monoclinic InAuBaS3 in P21/m, #11 by ML-DFT-r2SCAN => valence-band hole effective mass 0.83 m_e
Cs2Rb5O2Cl3 in I4/mmm by ML-r2SCAN+rVV10 => valence-band hole effective mass 1.59 m_e
orthorhombic TiSnCaSrO6 in Pna21, #33 by ML-r2SCAN+U => valence-band hole effective mass 3.5 m_e
monoclinic Nb2Sn2O7 in C2/c, #15 by ML-DFT-r2SCAN => valence-band hole effective mass 1.41 m_e
monoclinic Mo3Hg2BeS12 in P21/c, #14 by ML-r2SCAN+rVV10 => valence-band hole effective mass 2.28 m_e
monoclinic C3H6NNaO4 in P21/c, #14 by ML-r2SCAN+rVV10 => valence-band hole effective mass 8.7 m_e
orthorhombic CrSmGeO5 in Pbam, #55 by ML-r2SCAN+U => valence-band hole effective mass 7.3 m_e
trigonal ThNaCsCl6 in P-31c, #163 by ML-r2SCAN+rVV10 => valence-band hole effective mass 17.4 m_e
Fr2Rb3AgI6 in Pban by ML-r2SCAN+rVV10 => valence-band hole effective mass 4.0 m_e
WSe2O9 in P-1 by ML-DFT-r2SCAN => valence-band hole effective mass 9.2 m_e
triclinic Cr2AlMg2F15 in P1, #1 by ML-r2SCAN+U => valence-band hole effective mass 18.8 m_e
Ba2Sb2O5 in Pnma by ML-r2SCAN+rVV10 => valence-band hole effective mass 1.39 m_e
tetragonal MgLiGeF5 in I-4, #82 by ML-r2SCAN+rVV10 => valence-band hole effective mass 4.8 m_e
orthorhombic BeYCsTe3 in Cmcm, #63 by ML-r2SCAN+rVV10 => valence-band hole effective mass 0.46 m_e
trigonal WInBiO6 in P-31c, #163 by ML-DFT-r2SCAN => valence-band hole effective mass 0.55 m_e
triclinic Ga7GeTcSi7O28 in P1, #1 by ML-DFT-r2SCAN => valence-band hole effective mass 24.4 m_e